Output of a DFT surrogate (not calculations):

H_i in Ga2SSe (No. 156) was studied in ML-DD-RSH-CAM (remark: further charges may be stable), where its E(+1/0) - E_VBM equals 1.28 eV.